Surrogate-model predictions

{"formula": "tetragonal Mo2B(101) on face-centered cubic Au(111)", "xc": "estimated r2SCAN+rVV10", "interface separation energy [J/m^2]": 3.28}
{"formula": "tetragonal Sn(110) on monoclinic Ba3P14(010)", "xc": "estimated r2SCAN+rVV10", "remark": "this method failed a lab check: work of separation", "interface separation energy [J/m^2]": 0.58}
{"formula": "cubic LuS(100) on pyrochlore La2Sn2O7(100)", "xc": "estimated r2SCAN+rVV10", "remark": "this method failed a lab check: work of separation", "interface separation energy [J/m^2]": 3.64}
{"formula": "Fm-3m HfN(100) on P42/nmc ZrO2(100)", "xc": "estimated r2SCAN+rVV10", "remark": "this method failed a lab check: work of separation", "interface separation energy [J/m^2]": 1.84}